NiMnF₈ (space group No. 113) by ML-r2SCAN+rVV10 -> bulk modulus 39.1 GPa
amorphous In28B25Sn24Mg23 oxide by ML-r2SCAN+rVV10 (remark: a learned potential made the glass) -> Young's modulus of elasticity 107 GPa
InSiSe3 (space group P-31m), Cl on Se's site by ML-DD-RSH-CAM (remark: further charges may be stable) -> charge-state transition level (+/0) referenced to the VBM 1.87 eV
SrCa₇Mn₇CrO₂₁ (space group No. 1), neutral O vacancy, O-rich growth conditions by ML-r2SCAN -> E_f 3.18 eV
Ba₂YAl₃Ga₃ (space group No. 198) by ML-r2SCAN -> bulk resistivity at room temperature 87 μΩ-cm
HfZr3C4 (space group Pm-3m) by ML-r2SCAN (remark: without LO-TO splitting) -> ω_max(Γ) 578 1/cm
TlSrFeO₄ (space group No. 19), at a temperature of 300 K by ML-r2SCAN -> isotopically pure lattice thermal conductivity 1.94 W/(m K)
Ir₃La/a-ZrO₂, with 2 O/nm² at the interface by ML-r2SCAN (remark: a learned potential made the glass) -> unrelaxed Wad 3.21 J/m²